Rh2Au2Sn (C2/c) by ML-r2SCAN meta-GGA -> plasma energy ħω_p 3.68 eV
Li6Mn2O5F3 (C2/m, No. 12) by ML-r²SCAN+U+rVV10 -> predicted bandgap energy 1.51 eV
Ac3ThCdBi4As2 (I41/a) by ML-GGA-PBEsol -> formation energy per atom -0.88 eV/atom
Mn2ZnPo4Te8 (P4/mmm, No. 123) by ML-r²SCAN+D4 -> modulus of elasticity in shear 16.2 GPa
NaInCl4 (P2/c, No. 13) by ML-r2SCAN meta-GGA -> total (electronic + ionic) dielectric constant 6.28
Be2Sn2As3P (C2, No. 5) by ML-r2SCAN meta-GGA -> bulk elastic modulus 71 GPa
Ti8CrGa2 (Immm, No. 71) by ML-r2SCAN meta-GGA -> plasma energy ħω_p 1.74 eV
HfRh5Al4 (P4/mmm, No. 123) by ML-r2SCAN meta-GGA -> plasma energy ħω_p 4.30 eV